# A fitted model's guesses for real and hypothetical materials (not first-principles results)

Within ML-r²SCAN, Zn₃BeTe₄ in #215 (temp. 300 K) is found to have a lattice thermal conductivity of a polycrystal with 100 nm grains of 6.0 W/(m·K).
Within ML-r²SCAN shifted to the HSE06 gap, NaBaNdGe3O9 in P212121 is found to have an index of refraction along c at a wavelength of 589 nm of 1.77.
Within ML-r²SCAN, Mg₂MnPd₅ in #55 is found to have a N(E_F) with SOC of 0.303 per eV per atom.
Within ML-r²SCAN+rVV10, Sn(100) on V-ended SrVO3(001) (cubic perovskite structure) is found to have an interfacial distance of 2.50 angstrom.